Machine-learning estimates, not calculations

With estimated r2SCAN+rVV10, we obtain for Ir$_2$Si(100) [Pnma] with a W(110) [Im$\bar{3}$m] overlayer a work of separation W$_{sep}$ of 5.5 J/m².
Calculations on CoGe$_2$(110) [Cmce] with a Be(0001) [P6$_3$/mmc] overlayer with estimated r2SCAN+rVV10 yield a work of separation W$_{sep}$ of 2.9 J/m².
Calculations on Cu(100) [Fm$\bar{3}$m] with a NiSi(001) [Pnma] overlayer with estimated r2SCAN+rVV10 yield a work of separation W$_{sep}$ of 3.2 J/m².
Calculations on I4/m Ti5Se4(100) on F-43m AlSb(110) with estimated r2SCAN+rVV10 (remark: this method failed a lab check: work of separation) yield a work of separation W$_{sep}$ of 0.4 J/m².